- MgZnNiPtS₄ (Pc, No. 7): ML-hybrid DFT (HSE06) predicted bandgap 1.52 eV
- BaBe3Al2O7 (P63mc): ML-DFT (r2SCAN) shear modulus μ 112 GPa